Estimates, from a fitted model

# ML-estimated bandgap [electronvolts]; ML-estimated total thermal conductivity [W/(m K)]; ML-estimated heat of formation [eV/atom]; ML-estimated melting point [K]; ML-estimated bulk modulus [gigapascals]
Na2Sn(AsSe3)2 | 1.6 0.71 -0.54 700 23
TmLuAg4Mo4O17 | 2.7 1.0 -1.99 1200 90
Mg0.05Fe1.95O3 | 2.2 9 -1.74 1700 210
InPYO₄Cl | 4.1 2.5 -2.64 1500 72
Sm3Bi4Fe3SbSe15 | 0.48 0.63 -0.82 1200 48
NaHoSe₂ | 3.1 2.7 -1.92 1700 42
Al₀.₉₅In₀.₀₅N | 5.4 30 -1.55 2500 200
P2₁/c FeI₃ | 2.6 1.1 -0.30 600 12
YbHoAgSe₃ | 1.6 1.0 -1.64 1600 57
SrCa0.05Zn0.95SeO | 3.1 2.0 -2.05 1600 64
Al₀.₀₅Ga₀.₉₅N | 3.4 48 -0.77 2200 200
Sr₆Ge₃P₃N₁₃ | 3.7 3.9 -1.00 1800 120
ZnBiClO₂ | 3.2 1.5 -1.46 1100 51
Mo₂WO₆ | 0.8 13 -2.06 1900 240
Pa3̄ MnSe₁.₆O₀.₄ | 1.4 2.1 -0.80 1100 55
CaAg₂HfO₄ | 3.3 3.5 -2.32 1800 110
KGa(IO3)4 | 4.1 1.1 -0.77 760 29
As₂Mn₈O₁₃ | 3.3 3.3 -1.94 1600 120
Cccm Na2H4HgSe2O2 | 2.4 1.0 -0.85 620 22
Tl₆Co(TeO₅)₂ | 2.2 0.9 -1.03 990 53
C2/c CsK1.4Rb0.6BiCl6 | 3.3 0.41 -1.76 810 14
BaCa₂As₂ | 1.9 3.0 -1.35 1800 36
SnS₀.₂₂Se₁.₇₈ | 1.2 3.0 -0.44 900 34
CsBaCO₃F | 6.1 1.0 -2.62 1300 41
H2Nb4Se4O19 | 3.5 1.8 -1.82 990 45
K2Ag2SnS4 | 2.5 0.61 -0.78 1000 23
Sr3Dy2(PS4)4 | 3.1 1.0 -1.33 1200 38
ZrS₁.₇O₀.₃ | 2.0 3.6 -2.05 1700 54
K₁₀Zn₄Si₄S₁₇ | 3.9 1.0 -1.30 1100 25
YBaOSe | 1.8 12 -2.74 1900 66
LuAs₀.₀₂N₀.₉₈ | 1.7 10 -1.98 3200 200
Cs2Zr0.97Hf0.03Cl6 | 4.8 0.71 -2.33 1100 12